README: all listed values are machine-learned estimates of what the stated method would give and should not be cited as calculations or measurements. Some random noise has been added.

Method: ML-HSE06; property: complex binding energy (sum of the two neutral formation energies minus that of the neutral pair); structure: Ru occupying one Ge site in the first coordination shell of the H-on-Si substitution in SiGe, ordered as zinc blende (the real alloy is random); value: about 1.5 eV.
Question: For Hf substituting for Ge as a nearest neighbour of a vacancy left by a missing Si atom in SiGe, ordered as zinc blende (the real alloy is random) (remark: all defects neutral), what is the defect-defect binding energy in ML-HSE06? Answer: 2.9 eV.
The ML-HSE06 prediction for the neutral-state binding energy of substitutional C on the Ge site adjacent to a single Cr interstitial in germanium is about 1.8 eV.
With ML-HSE06, the pairwise binding energy for Al occupying one Si site with Ca substituting for Ge as its nearest neighbour in SiGe (F-43m) (remark: all defects neutral) is 1.0 eV.
The ML-HSE06 prediction for the interstitial binding energy (relative to the existing neutral cluster and a distant neutral interstitial, positive if bound) of germanium containing the Zr interstitial attached to the vacancy-centred Bi3V cluster is 1.40 eV.
In the case of Ca on a host lattice site and a substitutional N atom on neighbouring sites in silicon (remark: all defects neutral), the defect-pair binding energy from ML-HSE06 is about 3.2 eV.
We report the ML-HSE06 binding energy (separated minus paired, all defects neutral) for substitutional Y on the Ge site in the first coordination shell of Ga occupying one Si site in SiGe as 0.57 eV.
ML-HSE06 predicts the neutral-state binding energy for Ge occupying one Si site as a nearest neighbour of an interstitial Sc atom in silicon to be about 0.3 eV.
In the ML-HSE06 description of a vacancy with three N on neighbouring lattice sites in silicon with interstitial Hf attached (remark: all defects neutral), the incremental interstitial binding energy is 2.3 eV.
Within the ML-HSE06 approximation, the capture energy (drop in energy on adding one neutral interstitial to the neutral cluster) for the O interstitial trapped by the Bi4V cluster in silicon takes the value about 0.42 eV.
Estimated binding energy (drop in energy from two distant neutral defects to one neutral pair) for the 1NN complex of the O_Ge substitutional defect with a vacant Si site in SiGe, ordered as zinc blende (the real alloy is random) (ML-HSE06): 1.7 eV.
For the neutral complex binding energy for one F atom in place of a host Ge atom next to the Zr interstitial in Ge (Fd-3m), the ML-HSE06 value is 2.4 eV.
Entry for a complex of an extra Fe atom between lattice sites and one Fe atom in an interstitial position at nearest-neighbour separation in Ge (Fd-3m): ML-HSE06 pair dissociation energy (energy needed to split the neutral pair into isolated neutral defects) = 1.6 eV.
For the defect binding energy (pair and separate parts all uncharged, positive means bound) of the first-neighbour pair formed by a single Na atom replacing Ge and Hf substituting for Ge in Ge (Fd-3m), ML-HSE06 yields about 2.35 eV.
ML-HSE06 | a defect pair in germanium with the Ni interstitial next to Mn at an interstitial site (remark: all defects neutral) | defect-defect binding energy | 1.11 eV
When the dopant-decorated vacancy CBiV in Ge (remark: all defects neutral) is treated with ML-HSE06, the overall binding energy is about 1.9 eV.
If you need the binding energy (drop in energy from two distant neutral defects to one neutral pair) for a complex of Mn on the Ge sublattice and Y at a site normally held by Si at nearest-neighbour separation in SiGe, ordered as zinc blende (the real alloy is random), ML-HSE06 gives 1.70 eV.
